Machine-learning estimates for real and hypothetical materials (not first-principles results):

With ML-r2SCAN+rVV10, we obtain for Ba₂RuH₆ in Fm-3m a bulk modulus K of 45.1 GPa.